ML-r2SCAN gives Ti<sub>2</sub>Mn<sub>4</sub>Bi<sub>3</sub> (space group C2/m) a largest on-site spin moment (sphere-integrated) of 3.85 μ_B.
ML-r2SCAN+U gives V<sub>2</sub>ZnW<sub>2</sub>O<sub>8</sub> (space group P-1) a largest on-site spin moment (sphere-integrated) of 1.79 μ_B.
ML-r2SCAN+rVV10 gives Y2VTe3 (space group P21/m) a largest on-site spin moment (sphere-integrated) of 2.46 μ_B.
ML-r2SCAN predicts that ScHfRhIr (space group F-43m) has a largest on-site spin moment (sphere-integrated) of 0.33 μ_B.
ML-r2SCAN+rVV10 predicts that Te<sub>18</sub>H<sub>12</sub>MnN<sub>2</sub>O<sub>4</sub> (space group P-1) has a largest on-site spin moment (sphere-integrated) of 4.26 μ_B.
ML-r2SCAN gives Y<sub>8</sub>IrZn<sub>2</sub> (space group Immm) a largest on-site spin moment (sphere-integrated) of 0.22 μ_B.
ML-r2SCAN+U gives SrCoGe<sub>2</sub>O<sub>6</sub> (space group Fmm2) a largest on-site spin moment (sphere-integrated) of 2.61 μ_B.
ML-r2SCAN+U+rVV10 predicts that Ge<sub>2</sub>MoF<sub>8</sub> (space group P-1) has a largest on-site spin moment (sphere-integrated) of 1.17 μ_B.
ML-r2SCAN gives Hf3CrPt12 (space group P4/mmm) a largest on-site spin moment (sphere-integrated) of 3.33 μ_B.
ML-r2SCAN predicts that Sc5Ni2GeMo9Pt (space group Pnma) has a largest on-site spin moment (sphere-integrated) of 0.43 μ_B.
ML-r2SCAN predicts that Tb4FeBi2 (space group I4/mcm) (remark: 4f moments left out) has a largest on-site spin moment (sphere-integrated) of 2.32 μ_B.
ML-r2SCAN+rVV10 gives LiNi<sub>4</sub>Se<sub>8</sub> (space group F-43m) a largest on-site spin moment (sphere-integrated) of 0.47 μ_B.
ML-r2SCAN gives TaIrPd<sub>4</sub> (space group F-43m) a largest on-site spin moment (sphere-integrated) of 0.41 μ_B.
ML-r2SCAN predicts that Ac7NiBi2Pd (space group Pmmm) has a largest on-site spin moment (sphere-integrated) of 0.10 μ_B.
ML-r2SCAN gives CeZnIn (space group P6<sub>3</sub>/mmc) a largest on-site spin moment (sphere-integrated) of 1.10 μ_B.
ML-r2SCAN+U+rVV10 gives TlCdMnCl<sub>5</sub> (space group C2/c) a largest on-site spin moment (sphere-integrated) of 4.37 μ_B.
ML-r2SCAN+U gives Ca4V4Cr2O17 (space group P21/c) a largest on-site spin moment (sphere-integrated) of 2.38 μ_B.
ML-r2SCAN predicts that Ta7Co8Ge4 (space group P21/m) has a largest on-site spin moment (sphere-integrated) of 1.22 μ_B.
ML-r2SCAN+U gives SrMgFe(AsO<sub>4</sub>)<sub>2</sub> (space group P-1) a largest on-site spin moment (sphere-integrated) of 3.42 μ_B.
ML-r2SCAN predicts that Be<sub>3</sub>MnS<sub>4</sub> (space group P3m1) has a largest on-site spin moment (sphere-integrated) of 3.88 μ_B.
ML-r2SCAN gives Ga<sub>8</sub>CoMo<sub>7</sub>Pd<sub>8</sub> (space group P-62m) a largest on-site spin moment (sphere-integrated) of 1.49 μ_B.
ML-r2SCAN gives Mg<sub>2</sub>CrV<sub>8</sub> (space group C2/m) a largest on-site spin moment (sphere-integrated) of 1.73 μ_B.
ML-r2SCAN+U+rVV10 predicts that NaAl<sub>2</sub>VCl<sub>6</sub> (space group C2/m) has a largest on-site spin moment (sphere-integrated) of 2.50 μ_B.
ML-r2SCAN gives CaVBiO<sub>6</sub> (space group Pnma) a largest on-site spin moment (sphere-integrated) of 0.67 μ_B.